# Neural-network predictions for known or invented materials (not first-principles results)

We ran ML-r2SCAN meta-GGA on triclinic Ac4Bi2O9 (actinium bismuth oxide) (P1, No. 1) and found that its direction-averaged phonon thermal conductivity of the isotopically pure crystal at 300 K from the Boltzmann transport equation with r2SCAN is 1.40 W/m-K.
When trigonal Cs3Rb2Ce2Zr3Ga3Br28 (P-31c, No. 163) (at 300 kelvin) is calculated with ML-r²SCAN+rVV10, the lattice thermal conductivity without isotope scattering is 0.246 W/m-K.
We ran ML-r2SCAN meta-GGA on tetragonal YbAsO4 (ytterbium orthoarsenate) (I41/a, No. 88) (at 300 kelvin) and found that its lattice thermal conductivity without isotope scattering is 7.2 W/m-K.
We ran ML-r²SCAN+U+rVV10 on rhombohedral AgVI3 (silver vanadium iodide) (R-3, No. 148) (at 300 kelvin) and found that its lattice thermal conductivity without isotope scattering is 0.82 W/m-K.
We ran ML-r2SCAN meta-GGA on monoclinic Ca4TiN4 (calcium titanium nitride) (C2/c, No. 15) (at 300 kelvin) and found that its lattice thermal conductivity without isotope scattering is 4.2 W/m-K.
When MgBe2Se3 (Cc) (at 300 K) is calculated with ML-r2SCAN meta-GGA, the lattice thermal conductivity without isotope scattering is 21.8 W/m-K.
When monoclinic Rb4Hf3Hg2S10 (rubidium hafnium mercury sulfide) (C2, No. 5) is calculated with ML-r2SCAN meta-GGA, the direction-averaged phonon thermal conductivity of the isotopically pure crystal at 300 K from the Boltzmann transport equation with r2SCAN is 0.61 W/m-K.
We ran ML-r2SCAN meta-GGA on triclinic Ba3SrSb2O9 (P-1, No. 2) (at 300 kelvin) and found that its lattice thermal conductivity without isotope scattering is 0.76 W/m-K.
We ran ML-r2SCAN meta-GGA on trigonal RbAl3CaBiSb3 (P3m1, No. 156) (temperature: 300) and found that its direction-averaged phonon thermal conductivity of the isotopically pure crystal at 300 K from the Boltzmann transport equation with r2SCAN is 4.0 W/m-K.
We ran ML-r²SCAN+U on hexagonal MnGeTeO6 (P6322, No. 182) (at 300 kelvin) and found that its lattice thermal conductivity without isotope scattering is 10.9 W/m-K.
When Pd3B7O13Br (R3) (at 300 K) is calculated with ML-r2SCAN meta-GGA, the lattice thermal conductivity without isotope scattering is 6.9 W/m-K.
When monoclinic Na2WO4 (sodium wolframate) (C2/c, No. 15) is calculated with ML-r2SCAN meta-GGA, the direction-averaged phonon thermal conductivity of the isotopically pure crystal at 300 K from the Boltzmann transport equation with r2SCAN is 1.72 W/m-K.
When cubic Ca3SnO (calcium tin oxide) (Pm-3m, No. 221) is calculated with ML-r2SCAN meta-GGA, the direction-averaged phonon thermal conductivity of the isotopically pure crystal at 300 K from the Boltzmann transport equation with r2SCAN is 7.0 W/m-K.
When monoclinic Sc2SeS2 (C2/m, No. 12) (at 300 kelvin) is calculated with ML-r2SCAN meta-GGA, the lattice thermal conductivity without isotope scattering is 5.5 W/m-K.
When MgZn2SeS2 (Cmc21) is calculated with ML-r²SCAN+rVV10, the direction-averaged phonon thermal conductivity of the isotopically pure crystal at 300 K from the Boltzmann transport equation with r2SCAN is 12.8 W/m-K.
When triclinic BaMg2AsPO8 (P-1, No. 2) is calculated with ML-r2SCAN meta-GGA, the direction-averaged phonon thermal conductivity of the isotopically pure crystal at 300 K from the Boltzmann transport equation with r2SCAN is 1.68 W/m-K.
We ran ML-r2SCAN meta-GGA on triclinic SrCa3Mn9Pt3O16 (P-1, No. 2) and found that its direction-averaged phonon thermal conductivity of the isotopically pure crystal at 300 K from the Boltzmann transport equation with r2SCAN is 2.95 W/m-K.
When monoclinic B2HgSiTe3Se (Cm, No. 8) (at 300 kelvin) is calculated with ML-r²SCAN+rVV10, the lattice thermal conductivity without isotope scattering is 2.59 W/m-K.
We ran ML-r2SCAN meta-GGA on tetragonal Cu2Al2Se3Te (I4/mmm, No. 139) (at 300 kelvin) and found that its lattice thermal conductivity without isotope scattering is 4.1 W/m-K.
We ran ML-r²SCAN+rVV10 on SbSI (C2/m) (temperature: 300) and found that its direction-averaged phonon thermal conductivity of the isotopically pure crystal at 300 K from the Boltzmann transport equation with r2SCAN is 1.35 W/m-K.
We ran ML-r²SCAN+rVV10 on tetragonal InPoGe2O7 (P-421m, No. 113) (temperature: 300) and found that its direction-averaged phonon thermal conductivity of the isotopically pure crystal at 300 K from the Boltzmann transport equation with r2SCAN is 2.14 W/m-K.
We ran ML-r2SCAN meta-GGA on La2SiO4(TiN2) (P21/c) (at 300 K) and found that its lattice thermal conductivity without isotope scattering is 2.68 W/m-K.
When orthorhombic BiInTe (bismuth indium telluride) (Pbam, No. 55) (temperature: 300) is calculated with ML-r²SCAN+rVV10, the direction-averaged phonon thermal conductivity of the isotopically pure crystal at 300 K from the Boltzmann transport equation with r2SCAN is 2.36 W/m-K.
When monoclinic CoSeO4·H2O (C2/c, No. 15) (at 300 kelvin) is calculated with ML-r²SCAN+U, the lattice thermal conductivity without isotope scattering is 2.57 W/m-K.